Predictions of a model fitted to DFT for real and hypothetical materials (not simulated directly)

compound & space group & functional & average electron effective mass [m₀] \\
\hline
rhombohedral La2MgPtO6 & R-3 & ML-r2SCAN & 1.6 \\
monoclinic BaNd2NiO5 & P2/m & ML-r2SCAN & 1.1 \\
triclinic C10H22Cl2CuN2O8Br2 & P-1 & ML-r²SCAN+rVV10 & 23 \\
K3Ce3ThSe8 & R-3m & ML-r²SCAN+rVV10 & 12 \\
monoclinic K5InO4 & C2/m & ML-r²SCAN+rVV10 & 0.5 \\
C7H7ICl2O3 & P2 & ML-r²SCAN+rVV10 & 6 \\
Rb3HgCl5 & I4/mcm & ML-r²SCAN+rVV10 & 0.7 \\
cubic NbIrGe & F-43m & ML-r2SCAN & 0.26 \\